Estimates for ideal, clean interfaces

ML-r²SCAN+rVV10 gives C2/c LiTa3O8(110) on Pnma Ca2Si(001) a work of separation of 1.55 J/m^2. ML-r²SCAN+rVV10 gives Pm-3m ZrIr3(111) on I4/mmm NbPd3(001) a work of separation of 5.28 J/m^2. ML-r²SCAN+rVV10 gives Fm-3m Th(100) on P-6m2 WC(11-20) a work of separation of 3.79 J/m^2. ML-r²SCAN+rVV10 gives P6/mmm YCo5(0001) on Im-3m Nb(110) a work of separation of 4.4 J/m^2. ML-r²SCAN+rVV10 predicts that the MnP-structured NiSi (111)–Co (0001) interface (remark: this method has passed no lab check, and failed one on pairs that react) has a work of separation of 3.86 J/m^2. ML-r²SCAN+rVV10 predicts that a SrHfO3 (010)/ZnFe2O4 (100) stack has a work of separation of 2.16 J/m^2. ML-r²SCAN+rVV10 predicts that a TaN (11-20) [P-62m]/CuInTe2 (001) stack (remark: this method failed a lab check: work of separation) has a work of separation of 0.64 J/m^2. ML-r²SCAN+rVV10 predicts that an ErMg (100)/Li2AgSb (110) stack (remark: this method failed a lab check: work of separation) has a work of separation of 1.81 J/m^2. ML-r²SCAN+rVV10 predicts that R-3 NiTiO3(0001) on Fm-3m SnTe(111) has a work of separation of 0.97 J/m^2. ML-r²SCAN+rVV10 gives P63/mcm Mn5Ge3(10-10) on Fd-3m ScNi2(100) a work of separation of 3.3 J/m^2. ML-r²SCAN+rVV10 gives a Ti4O5 (001)/TaTe4 (100) stack a work of separation of 1.14 J/m^2. ML-r²SCAN+rVV10 gives a HoRh (100)/NiAl (110) stack a work of separation of 3.56 J/m^2. ML-r²SCAN+rVV10 predicts that TiAl(101) on SiO2(0001) (quartz structure) (remark: this method failed a lab check: a work of adhesion's change between two substrates) has a work of separation of 0.29 J/m^2. ML-r²SCAN+rVV10 predicts that a KAuO2 (011)/Y2SiO5 (20-1) stack has a work of separation of 0.79 J/m^2. ML-r²SCAN+rVV10 predicts that a RbBr (100)/Gd2Ti2O7 (100) stack has a work of separation of 0.67 J/m^2. ML-r²SCAN+rVV10 predicts that a LiGa (100)/InAs (100) stack (remark: this method failed a lab check: work of separation) has a work of separation of 1.63 J/m^2.